Estimates, from a fitted model

# ML-estimated fundamental band gap [eV]
La4Eu3O12 is 3.31
Na2Pb3C3O9F2 is 4.33
HfFe2Se6 is 0.72
Cu2Sn0.05W0.95S4 is 2.08
SbSe2 is 1.16
KMgIn3Se6 is 2.20
MgAsTeS2 is 1.79
K3CrS6N6 is 2.17
RbZnInTe3 is 1.75
Ce2SeO2 is 2.27
Fe0.14Ni0.86O is 3.72
SmTl7V2Se10 is 1.17
K0.15Na2.85Sb is 1.13
In1.88Ga0.12HgS4 is 1.88
NaCdP2RhO8 is 2.47
Cu1.37Ag0.63ZnSnSe4 is 0.98